Within ML-r²SCAN, tetragonal F3InTl (I4/mmm) is found to have an effective mass (holes) of 1.8 mₑ.
triclinic H28N2O6ReTe40 (P-1) was studied in ML-r²SCAN+rVV10, where its effective mass (holes) equals 4 mₑ.
Within ML-r²SCAN, averaged at 300 K, over all directions, monoclinic CsN4ReTh (P21/m) is found to have an average hole effective mass of 6 mₑ.
monoclinic CuGaSSe (Cc) was studied in ML-r²SCAN+rVV10, where its effective mass (holes) equals 0.7 mₑ.
Within ML-r²SCAN+U, orthorhombic CrK3O4 (Cccm) is found to have an effective mass (holes) of 13 mₑ.
triclinic Co3MgO19Ta6 (P1) was studied in ML-r²SCAN+rVV10, where its effective mass (holes) equals 13 mₑ.
Within ML-r²SCAN, monoclinic F12GaMoNbTa (C2/m) is found to have an effective mass (holes) of 16 mₑ.
monoclinic Na2NpO6Ti (P21/c) was studied in ML-r²SCAN, where its effective mass (holes) equals 18 mₑ.
orthorhombic HMoO5RbZn (Pnma) was studied in ML-r²SCAN, where its effective mass (holes) equals 4 mₑ.
Within ML-r²SCAN, without spin-orbit coupling, averaged at 300 K, over all directions, CuSbSe2 (Pnma) is found to have an average hole effective mass of 1.0 mₑ.
triclinic AlBr4Cd (P-1) was studied in ML-r²SCAN+rVV10, where its effective mass (holes) equals 4 mₑ.
monoclinic MgNbO6Ti2 (Cc) was studied in ML-r²SCAN, where its effective mass (holes) equals 9 mₑ.
Within ML-r²SCAN, triclinic BiNaO8W2 (P-1) is found to have an effective mass (holes) of 2.2 mₑ.
monoclinic BrCl2GeK (Cm) was studied in ML-r²SCAN+rVV10, where its effective mass (holes) equals 0.19 mₑ.
orthorhombic Li2Se3U (Cmmm) was studied in ML-r²SCAN, where its effective mass (holes) equals 2.5 mₑ.
monoclinic As2BeCdO10ScY (Cm) was studied in ML-r²SCAN, where its effective mass (holes) equals 4 mₑ.